Output of a DFT surrogate for possibly hypothetical materials (not first-principles results)

compound	symmetry	functional	remark	predicted band gap [eV]
Hf4Ir3Cu intermetallic	Imm2, orthorhombic	ML-HSE	-	0.00
Be2GeSiInN5	C2	ML-HSE	-	4.06
Ba3TaP3O	Pnma, orthorhombic	ML-HSE	-	1.84
NdCuO2	I41/amd	ML-HSE	4f levels left out	3.18